Machine-learning estimates, not calculations

HoHg (100)/SiS2 (110) interface | surrogate r²SCAN+rVV10 (remark: this method failed a lab check: work of separation) | ideal work of separation (W_sep) 2.2 J m⁻²
C (111) (diamond type)–Au (111) interface | surrogate r²SCAN+rVV10 (remark: this method failed its lab check) | separation work 0.8 J m⁻²
Hf3AlN (010)/HgCdTe2 (100) [zincblende (110)] interface | surrogate r²SCAN+rVV10 (remark: this method failed a lab check: work of separation) | ideal work of separation (W_sep) 2.5 J m⁻²
Cmcm HfGe2(001) on Fd-3m YRh2(100) | surrogate r²SCAN+rVV10 | ideal work of separation (W_sep) 3.3 J m⁻²
Fm-3m Rh(110) on I-42d CuAlTe2(110) | surrogate r²SCAN+rVV10 (remark: this method failed a lab check: work of separation) | ideal work of separation (W_sep) 2.5 J m⁻²
P63/mmc Ti3SiC2(0001) on Fm-3m MgO(100) | surrogate r²SCAN+rVV10 (remark: this method failed a lab check: work of separation) | ideal work of separation (W_sep) 0.9 J m⁻²
Bi2O2Se (103)/LaYO3 (100) interface | surrogate r²SCAN+rVV10 | ideal work of separation (W_sep) 1.2 J m⁻²
MgSb2O6 (100)/NaBr (100) interface | surrogate r²SCAN+rVV10 | ideal work of separation (W_sep) 0.4 J m⁻²
NdMg2 (100)/LaS (100) interface | surrogate r²SCAN+rVV10 | ideal work of separation (W_sep) 1.3 J m⁻²
B-ended rhombohedral MoB2-type MoB2 (0001)–TiAl (101) interface | surrogate r²SCAN+rVV10 (remark: this method has passed no lab check, and failed one on pairs that react) | separation work 4.6 J m⁻²
Zr2Ni (101)/Nb3B2 (100) interface | surrogate r²SCAN+rVV10 | ideal work of separation (W_sep) 4.4 J m⁻²
cubic TaN (100)/BiCuS2 (001) interface | surrogate r²SCAN+rVV10 (remark: this method failed a lab check: work of separation) | ideal work of separation (W_sep) 1.5 J m⁻²